* SrLa2ZrN4 (Cmcm): ML-r2SCAN with spin–orbit coupling spin-splitting parameter α of the conduction band 0.0000 eV Å